Machine-learning estimates, not calculations

[ML-HSE06] 4H-SiC, Be on C's site next to N on C's site: association energy for Be_C(0) + N_C(+1) → Be_C–N_C(+1) = 0.46 eV
[surrogate HSE06] silicon, Ag at a Si site paired with a Mn atom at an interstitial site: reaction energy gain for Ag_Si(0) + Mn_i(+2) → Ag_Si–Mn_i(+2) = 1.08 eV
[ML-HSE06] alpha-Al2O3, nearest-neighbour pair of C occupying one O site and the Be_Al substitutional defect (remark: shallow levels aren't counted): energy of the -1/-2 transition below the conduction band bottom = 3.42 eV
[estimated HSE06] monoclinic ZrO2 (P21/c), nearest-neighbor pair of interstitial F and a Cu atom occupying a Zr site: E_B (neutral) = 1.37 eV
[surrogate HSE06] bulk 2H-WS2, Br_S-Re_W complex: fixed-charge binding energy for Br_S(+1) + Re_W(+1) → Br_S–Re_W(+2) = -0.69 eV
[estimated HSE06] InGaZnO4 (P2/m), nearest-neighbor pair of Be at an In site and Al at an In site, an ordered alloy (remark: shallow levels aren't counted): location of ε(+1/0) above the valence band edge = 0.49 eV
[ML-r2SCAN] hafnon, HfSiO4, Te(O) diffusing via V(O) [+2]: long-range migration barrier = 3.54 eV
[ML-estimated HSE06] zinc-blende InP, Cu on In's site next to a vacancy of P (remark: shallow levels aren't counted): +1/-1 charge-state transition energy above the VBM = 0.75 eV
[surrogate r2SCAN] GaP, Si(i) with charge 0, zinc-blende: long-range migration barrier = 0.76 eV
[ML-predicted HSE06] 2H-MoS2, complex of one W atom in place of a host Mo atom and Cu at an interstitial site at nearest-neighbour separation: energy gain upon W_Mo(0) + Cu_i(-1) → W_Mo–Cu_i(-1) = -0.02 eV
[surrogate HSE06] rutile TiO2, K_Ti-Ta_Ti pair: binding energy evaluated at the host's own trapped hole's level = 0 eV
[ML-HSE06] tetragonal SrTiO3, first-neighbour pair formed by a single Ga atom replacing Sr and a single Ta atom replacing Sr (remark: shallow levels aren't counted): transition level above valence band (+3/+2) = 3.03 eV